compound	space group	case	functional	remark	defect formation energy ΔHD,q (q = 0, EF = EV) [eV]
ordered Cd0.75Zn0.25Se	No. 121	lithium dopant on a zinc site, under the most favorable growth conditions for the defect	ML-r2SCAN+rVV10 with HSE06 band edges	further charges may be stable	1.05
Ir2 S3	No. 60	hydrogen interstitial, under the most favorable growth conditions for the defect	ML-r2SCAN with HSE06 band edges	further charges may be stable	2.80
ordered Mg0.5Cd0.5Cr2Se4	No. 2	vanadium dopant on a chromium site, under the most favorable growth conditions for the defect	ML-r2SCAN with HSE06 band edges	further charges may be stable	0.54
Al1 S1 Si1	No. 12	hydrogen interstitial, under the most favorable growth conditions for the defect	ML-r2SCAN+rVV10 with HSE06 band edges	further charges may be stable	1.91